The following values are all machine-learning estimates of the named functional's results, rather than calculations or measurements. Some random noise has been added.

Based on ML-estimated HSE06 hybrid DFT, the binding energy for neutral pair from neutral constituents (> 0 is attractive) for the selenium–oxygen complex (Se_Si–O_Ge) in zinc-blende Si0.5Ge0.5 (modeled as an ordered alloy) is estimated at 2.46 eV.
We consider the CuZn(110)/CoSi(110) interface with 3/4 ML of C (remark: this method has passed no lab check, and failed one on pairs that react), for which the ML-estimated r²SCAN+rVV10 relaxed separation energy per unit area is 1.92 J m-2.
The table lists the ML-estimated HSE06 hybrid DFT complex binding energy (energy released on pairing) for neutral pair from neutral constituents for Mg on Ge's site next to interstitial vanadium in zinc-blende SiGe (F-43m, an ordered alloy) as about 2.2 eV.
ML-estimated r²SCAN+rVV10 | Cu(111) on Ru-terminated RuSi(111) with B at 6.8 atoms per nm² where the two meet (remark: this method has passed no lab check, and failed one on pairs that react) | relaxed work of separation (cost per unit area of detaching the film, with the impurity on the more favourable face) | about 3.41 J m-2
What does ML-estimated r2SCAN meta-GGA give for the interface segregation energy (lowest-energy interface site minus semiconductor bulk site) of interstitial W at the junction of TiAl3 and Si(001) (remark: an idealized interface)? -2.6 eV.
For the Eu/Si(001) heterointerface hosting the Al_Si substitutional defect (remark: an idealized interface), ML-estimated r2SCAN meta-GGA gives the interface segregation energy as -1.2 eV.
The value we adopt for the ML-estimated HSE06 hybrid DFT complex binding energy for neutral pair from neutral constituents (positive if bound) of a Nᵢ-Vac_O pair in ferroelectric orthorhombic hafnium(IV) oxide is 6.64 eV.
At the ML-estimated r2SCAN meta-GGA level, the segregation energy (dopant energy at the best interface site minus that inside the semiconductor) for a single Ag interstitial located at the SiGe(110)/ScSi boundary (remark: an idealized interface) is about -2.58 eV.
Within ML-estimated HSE06 hybrid DFT, the pair binding energy (> 0 is attractive) for neutral pair from neutral constituents for Sb on Si's site next to interstitial Nb in zinc-blende SiGe (F-43m, an ordered alloy) comes to 0.4 eV.
In this work, the segregation energy per dopant atom for In on a host lattice site at the interface of a-Zr0.6Tm0.4O1.54N0.17 on Si(001) (remark: an idealized interface; a learned potential made the glass) at the ML-estimated r2SCAN meta-GGA level is -1.19 eV.
Estimated binding energy (positive if they attract) (between neutral defects) for a sodium-for-aluminum substitution paired with interstitial chlorine in AlN (ML-estimated HSE06 hybrid DFT): about 3.0 eV.
Our ML-estimated r2SCAN meta-GGA estimate of the segregation energy (negative when the best interface site is more stable than a site inside the semiconductor) for V on Si(110) with a substitutional B atom at the interface (remark: an idealized interface) is about -1.7 eV.
At the ML-estimated HSE06 hybrid DFT level, the binding energy (positive if they attract) (between neutral defects) for a Nb–Ni defect pair (Nb_{i}–Ni_{i}) in Si-I is 0.7 eV.
The entry for an extra C atom between lattice sites at the interface that SiGe(001) forms with Ti2In5 (relaxed from COD 7222709) (remark: an idealized interface) records the ML-estimated r2SCAN meta-GGA energy of segregation (dopant at the optimal interface site minus dopant in the semiconductor) as -2.85 eV.
When an As–Ca defect pair (As_O–Ca_Sn) in rutile O2Sn is treated with ML-estimated HSE06 hybrid DFT, the binding energy E_b for neutral pair from neutral constituents (positive means attraction) is 3.0 eV.
